Compound & Symmetry & Functional & Room-temperature resistivity [uOhm cm] \\
\hline
BeTaMg$_3$N$_4$ & I4mm & ML-DFT (PBEsol) & 34.6 \\
Sn$_2$SbO$_2$ & I4/mmm & ML-DFT (PBEsol) & 23.6 \\
Ce$_4$Se$_3$As$_2$ & C2/m & ML-r2SCAN meta-GGA & 87 \\
CuZrGeP & P4/nmm & ML-r2SCAN meta-GGA & 17.5 \\
ZrGaSe & P4/nmm & ML-r2SCAN meta-GGA & 30.0 \\
Nb$_6$Zr$_4$Si$_5$ & P$\bar{3}$m1 & ML-r2SCAN meta-GGA & 56 \\
Mo$_3$Sc$_3$Zr$_2$N$_2$ & Fmmm & ML-r2SCAN meta-GGA & 45.9 \\
Hf$_6$AlN$_4$ & R$\bar{3}$m & ML-r2SCAN meta-GGA & 55 \\
Cu$_2$Zr & C2 & ML-DFT (PBEsol) & 49 \\
NbW3 & P4/mmm & ML-PBEsol + spin-orbit coupling & 4.51 \\
Ru$_2$SrB$_2$ & Fddd & ML-r2SCAN meta-GGA & 56 \\
CuZn$_3$VBe$_4$ & Pm$\bar{3}$m & ML-PBEsol + spin-orbit coupling & 21.1 \\